Estimated by a model fitted to DFT

estimated HSE06 run on HfO2 in Pca21, Si on Hf's site next to interstitial Li (remark: shallow levels aren't counted) finished: charge-state transition level (+2/+1) referenced to the VBM = 0.69 eV
estimated HSE06 run on beta-Ga2O3 in C2/m, no. 12, Ga-site Mg paired with Ga-site Sc (remark: shallow levels aren't counted) finished: charge-state transition level (0/-1) referenced to the VBM = 0.81 eV
estimated HSE06 run on α-Al2O3, Al-site Ag paired with a missing Al atom (remark: shallow levels aren't counted) finished: charge-state transition level (-1/-2) referenced to the VBM = 1.77 eV
ML-predicted HSE06 run on cubic Y2O3 in Ia-3, C on Y's site next to interstitial Li (remark: shallow levels aren't counted) finished: charge-state transition level (0/-2) referenced to the VBM = 4.24 eV
ML-estimated HSE06 run on GaN, Ga-site Li paired with N-site Se (remark: shallow levels aren't counted) finished: charge-state transition level (0/-1) referenced to the VBM = 0.85 eV
ML-estimated HSE06 run on Si, substitutional In impurity paired with a substitutional Zn impurity (remark: shallow levels aren't counted) finished: charge-state transition level (0/-1) referenced to the VBM = 0.51 eV
estimated HSE06 run on 4H-SiC, C-site Cl paired with C-site Cl (remark: shallow levels aren't counted) finished: charge-state transition level (0/-1) referenced to the VBM = 3.05 eV
surrogate HSE06 run on alpha-quartz SiO2 in P3221, no. 154, Si-site C paired with C in an interstitial position (remark: shallow levels aren't counted) finished: charge-state transition level (+1/0) referenced to the VBM = 3.65 eV